K3PaU2As6 in C2/m | ML-HSE06 hybrid DFT | predicted smallest same-k valence-to-conduction gap with SOC: 1.42 eV
Ba2CoO3I in P4/nmm | ML-r2SCAN+rVV10 shifted to the HSE06 gap | optical constant n at 589 nm: 2.38
NH4H2AsO2 in R-3 | ML-r2SCAN+rVV10 shifted to the HSE06 gap | optical absorption coefficient for vertical transitions at a wavelength of 589 nm: 0.0 per μm
SrSb2F10 in Cc, at T = 300 K | ML-r2SCAN meta-GGA | lattice part of the thermal conductivity along c: 0.54 W/m·K